AsTa4Se8 (0001) (space group P-6m2)
functional: ML-RPBE
RPBE-calculated hydrogen adsorption energy ΔE_H*: -0.22 eV

MgZr2Cu (110) (space group P4/mmm)
functional: ML-r2SCAN
*OOH adsorption energy ΔE from r2SCAN: 1.61 eV

Al4Co5Si3As6 (space group Pnma), (102) surface
functional: ML-RPBE
RPBE-calculated nitrogen adsorption energy ΔE_N*: 0.08 eV

Ca3Pd4 (space group R-3), (0001) surface
functional: an ML model of the study of adsorption in HSE06 (starting from r2SCAN's structures)
E_ad of H using HSE06: -0.64 eV

Pt15AlPb4 (10-1) (space group Pm)
functional: ML-RPBE
RPBE-calculated hydrogen adsorption energy ΔE_H*: -0.55 eV

Sr2Ir2Ge2B (010) (space group C2/m)
functional: an ML model of the study of adsorption in HSE06+D4 (starting from r2SCAN's structures)
adsorption energy ΔE_H calculated with HSE06+D4: -0.70 eV

RuSn3 (10-10) (space group P6_3/mmc)
functional: an ML model of the study of adsorption in HSE06 (starting from r2SCAN's structures)
E_ads of CO (HSE06): -1.07 eV

RbPt5O8 (100) (space group P4/m)
functional: an ML model of the study of adsorption in HSE06 (starting from r2SCAN's structures)
E_ad of F using HSE06: 0.21 eV

NbCoNi (01-15) (space group R-3m)
functional: ML-RPBE
E_ads of CO (RPBE): -1.91 eV

ScCr6Si6 (11-22) (space group P6/mmm)
functional: ML-RPBE
RPBE-calculated carbon adsorption energy ΔE_C*: 1.37 eV

GdMg3 (111) (space group Pm-3m)
functional: an ML model of the study of adsorption in HSE06+D4 (starting from r2SCAN's structures)
adsorption energy ΔE_Cl calculated with HSE06+D4: -2.62 eV

La3InTe6 (010) (space group Pnnm)
functional: an ML model of the study of adsorption in HSE06 (starting from r2SCAN+rVV10's structures)
E_ad of O using HSE06: -0.37 eV

Rb3Ca2UO6 (20-1) (space group C2/m)
functional: an ML model of the study of adsorption in HSE06+D4 (starting from r2SCAN's structures)
adsorption energy ΔE_F calculated with HSE06+D4: -1.48 eV

YFe4Pt2 (space group P42/mnm), (221) surface
functional: ML-RPBE
RPBE-calculated carbon adsorption energy ΔE_C*: 1.98 eV

Y3RuSb6 (001) (space group Pmmn)
functional: ML-RPBE
E_ads of CO (RPBE): -0.71 eV

Gd2Bi2Ti3O12 (space group Pc), (012) surface
functional: ML-RPBE
E_ads of CO (RPBE): -0.28 eV

MgSiAs2 (110) (space group I-42d)
functional: ML-RPBE
RPBE-calculated hydrogen adsorption energy ΔE_H*: 0.13 eV

Ru3Al2Si2 (space group I4/mmm), (107) surface
functional: ML-RPBE
RPBE-calculated hydrogen adsorption energy ΔE_H*: -0.38 eV

LuNb6SiB4 (122) (space group Pmm2)
functional: ML-r2SCAN
E_ads(H) from r2SCAN: -1.31 eV

KNa2AuO2 (101) (space group Pnnm)
functional: an ML model of the study of adsorption in HSE06+D4 (starting from r2SCAN's structures)
CO adsorption energy (HSE06+D4): -1.00 eV

Ba3Ca3PPt2 (space group C2/m), (10-3) surface
functional: ML-RPBE
RPBE-calculated chlorine adsorption energy ΔE_Cl*: -2.77 eV

La2HfIn3 (010) (space group Cmmm)
functional: an ML model of the study of adsorption in HSE06 (starting from r2SCAN+rVV10's structures)
E_ad of H using HSE06: -0.32 eV

Nb2PbC (space group P63/mmc), (10-10) surface
functional: ML-r2SCAN
*CO adsorption energy ΔE from r2SCAN: -1.68 eV

V6MoSi (space group Pm-3), (211) surface
functional: ML-RPBE
RPBE-calculated oxygen adsorption energy ΔE_O*: -2.57 eV